Ti7Zn (P-421m); ML-r2SCAN meta-GGA; B0: 110 GPa